A fitted model's guesses for real and hypothetical materials (not simulated directly)

ML-TASK run on BaV4O9 (P4/n) finished: predicted bandgap = 2.00 eV